ML-DFT (r2SCAN) gives tetragonal NbMnIn in I4mm, tetragonal an interband ε2 at 1 eV of 30.2. ML-DFT (r2SCAN) predicts that orthorhombic MgPtAl2 in Cmcm, orthorhombic has an interband ε2 at 1 eV of 31.4. ML-DFT (r2SCAN) gives monoclinic MgPt6Rh7W3 in C2/m, monoclinic an interband ε2 at 1 eV of 69. ML-DFT (r2SCAN) gives hexagonal CaAcAl6Ni3 in P6/mmm, hexagonal an interband ε2 at 1 eV of 29.8. ML-DFT (r2SCAN) predicts that Mn4GaCuPd3Pt3Au3 in P4mm has an interband ε2 at 1 eV of 33.0. ML-DFT (r2SCAN) gives IrPt2Al2 in I4/mmm an interband ε2 at 1 eV of 25.5. ML-DFT (r2SCAN) predicts that hexagonal TiV2AlC2 in P6_3/mmc, hexagonal has an interband ε2 at 1 eV of 27.0. ML-DFT (r2SCAN) predicts that Ti3Co2Zr in P4/mmm has an interband ε2 at 1 eV of 34.6. ML-DFT (r2SCAN) predicts that hexagonal Ca5Ga2Ta3B in P-6m2, hexagonal has an interband ε2 at 1 eV of 28.5. ML-DFT (r2SCAN) predicts that orthorhombic Zr4Mo3Pd in Pmmm, orthorhombic has an interband ε2 at 1 eV of 42.5. ML-r2SCAN+rVV10 predicts that monoclinic CuAsS3 in P2_1/m, monoclinic has an interband ε2 at 1 eV of 9.8. ML-DFT (r2SCAN) predicts that tetragonal Ta3Nb6CoMoRu3 in P4mm, tetragonal has an interband ε2 at 1 eV of 48.3. ML-r2SCAN+rVV10 gives orthorhombic Sc3Cu in Pnma, orthorhombic an interband ε2 at 1 eV of 35.2. ML-DFT (r2SCAN) gives monoclinic Ti5Re24Ni2Pt6 in C2/m, monoclinic an interband ε2 at 1 eV of 57. ML-DFT (r2SCAN) gives orthorhombic NaZn8AuSe4 in Pmmm, orthorhombic an interband ε2 at 1 eV of 6.8. ML-DFT (r2SCAN) gives hexagonal MgLaRh in P-62m, hexagonal an interband ε2 at 1 eV of 39.6.